Neural-network predictions for materials that may not exist.

ML-HSE06 with spin–orbit coupling run on AlSb0.125As0.875/Ga0.0625Al0.9375Sb heterojunction grown on InAs(001) (remark: this method failed a lab check) finished: conduction band step from AlAs0.875Sb0.125 to Al0.9375Ga0.0625Sb = 0.59 eV
ML-HSE06 with spin–orbit coupling run on Ga0.625In0.375As/In0.0625Al0.3125Ga0.625P heterojunction grown on GaAs(001) (remark: this method failed a lab check) finished: conduction band step from In0.375Ga0.625As to In0.0625Al0.3125Ga0.625P = 0.35 eV
ML-HSE06 with spin–orbit coupling run on Si/Si0.46875Ge0.4375Sn0.09375 on Ge(110) (remark: this method failed a lab check) finished: conduction band step from Si to Si0.46875Ge0.4375Sn0.09375 = 0.34 eV
ML-HSE06 with spin–orbit coupling run on ZnSe0.3125Te0.6875/InAs0.4375P0.5625 on GaAs0.1875P0.8125(001) (remark: this method failed a lab check) finished: conduction band step from ZnSe0.3125Te0.6875 to InAs0.4375P0.5625 = -0.71 eV
ML-HSE06 with spin–orbit coupling run on In0.3125Ga0.6875As0.4375P0.5625/GaAs heterojunction grown on GaAs(001) (remark: this method failed a lab check) finished: conduction band step from In0.3125Ga0.6875As0.4375P0.5625 to GaAs = -0.02 eV
ML-HSE06 with spin–orbit coupling run on Cd0.625Zn0.375Se/Mg0.125Zn0.875Se heterojunction grown on GaP(001) (remark: this method failed a lab check) finished: conduction band step from Zn0.375Cd0.625Se to Zn0.875Mg0.125Se = 0.64 eV
ML-HSE06 with spin–orbit coupling run on GaSb/In0.375Ga0.625As0.875Sb0.125 heterojunction grown on GaAs(001) (remark: this method failed a lab check) finished: conduction band step from GaSb to In0.375Ga0.625As0.875Sb0.125 = -0.47 eV
ML-HSE06 with spin–orbit coupling run on ZnTe/Zn0.8125Mg0.1875Te on GaSb(110) (remark: this method failed a lab check) finished: conduction band step from ZnTe to Zn0.8125Mg0.1875Te = 0.05 eV
ML-HSE06 with spin–orbit coupling run on Si/Si0.71875Ge0.28125 on Al0.5625Ga0.4375P(001) (remark: this method failed a lab check) finished: conduction band step from Si to Si0.71875Ge0.28125 = 0.21 eV
ML-HSE06 with spin–orbit coupling run on Hg0.125Zn0.6875Cd0.1875S/GaP0.5625As0.4375 heterojunction grown on GaAs(001) (remark: this method failed a lab check) finished: conduction band step from Hg0.125Zn0.6875Cd0.1875S to GaAs0.4375P0.5625 = 0.49 eV
ML-HSE06 with spin–orbit coupling run on In0.625Al0.0625Ga0.3125As/Zn0.5Mg0.5Se0.125Te0.875 heterojunction grown on CdSe(110) (remark: this method failed a lab check) finished: conduction band step from In0.625Al0.0625Ga0.3125As to Zn0.5Mg0.5Se0.125Te0.875 = 1.60 eV
ML-HSE06 with spin–orbit coupling run on Al0.5Ga0.5As0.125P0.875/Ga0.3125In0.6875P heterojunction grown on InP(001) (remark: this method failed a lab check) finished: conduction band step from Al0.5Ga0.5As0.125P0.875 to In0.6875Ga0.3125P = -0.04 eV
ML-HSE06 with spin–orbit coupling run on GaAs/In0.9375Ga0.0625As0.375P0.625 heterojunction grown on InP(110) (remark: this method failed a lab check) finished: conduction band step from GaAs to In0.9375Ga0.0625As0.375P0.625 = 0.12 eV
ML-HSE06 with spin–orbit coupling run on MgSe/CdS0.625Se0.1875Te0.1875 heterojunction grown on GaAs0.4375Sb0.5625(110) (remark: this method failed a lab check) finished: conduction band step from MgSe to CdS0.625Se0.1875Te0.1875 = -1.12 eV
ML-HSE06 with spin–orbit coupling run on Al0.4375Ga0.5625P0.6875Sb0.3125/Ga0.875Al0.125As heterojunction grown on In0.125Al0.875As(110) (remark: this method failed a lab check) finished: conduction band step from Al0.4375Ga0.5625P0.6875Sb0.3125 to Al0.125Ga0.875As = -0.28 eV
ML-HSE06 with spin–orbit coupling run on Ga0.4375In0.5625P/GaP0.875As0.125 heterojunction grown on Al0.4375Ga0.5625As0.625Sb0.375(110) (remark: this method failed a lab check) finished: conduction band step from In0.5625Ga0.4375P to GaAs0.125P0.875 = -0.03 eV
ML-HSE06 with spin–orbit coupling run on Al0.875In0.125As/Ga0.8125In0.1875As heterojunction grown on InP(110) (remark: this method failed a lab check) finished: conduction band step from In0.125Al0.875As to In0.1875Ga0.8125As = -0.81 eV
ML-HSE06 with spin–orbit coupling run on ZnTe0.3125S0.6875/In0.375Al0.1875Ga0.4375As heterojunction grown on GaAs(110) (remark: this method failed a lab check) finished: conduction band step from ZnS0.6875Te0.3125 to In0.375Al0.1875Ga0.4375As = -0.14 eV
ML-HSE06 with spin–orbit coupling run on ZnTe/In0.4375Al0.4375Ga0.125As0.375P0.125Sb0.5 on In0.125Al0.875Sb(001) (remark: this method failed a lab check) finished: conduction band step from ZnTe to In0.4375Al0.4375Ga0.125As0.375P0.125Sb0.5 = -0.69 eV
ML-HSE06 with spin–orbit coupling run on Ga0.1875Al0.8125Sb/Al0.875Ga0.125As0.1875Sb0.8125 heterojunction grown on InP(110) (remark: this method failed a lab check) finished: conduction band step from Al0.8125Ga0.1875Sb to Al0.875Ga0.125As0.1875Sb0.8125 = 0.04 eV
ML-HSE06 with spin–orbit coupling run on In0.5625Ga0.4375As0.8125Sb0.1875/Al0.1875Ga0.8125As0.6875Sb0.3125 heterojunction grown on InP(001) (remark: this method failed a lab check) finished: conduction band step from In0.5625Ga0.4375As0.8125Sb0.1875 to Al0.1875Ga0.8125As0.6875Sb0.3125 = 0.47 eV
ML-HSE06 with spin–orbit coupling run on Zn0.9375Mg0.0625S0.25Se0.625Te0.125/MgS on ZnSe(001) (remark: this method failed a lab check) finished: conduction band step from Zn0.9375Mg0.0625S0.25Se0.625Te0.125 to MgS = 0.55 eV
ML-HSE06 with spin–orbit coupling run on Ga0.875In0.125P/GaAs0.375P0.5625Sb0.0625 heterojunction grown on InP(001) (remark: this method failed a lab check) finished: conduction band step from In0.125Ga0.875P to GaAs0.375P0.5625Sb0.0625 = 0.02 eV
ML-HSE06 with spin–orbit coupling run on GaP/Ga0.25Al0.75P heterojunction grown on InP(001) (remark: this method failed a lab check) finished: conduction band step from GaP to Al0.75Ga0.25P = -0.03 eV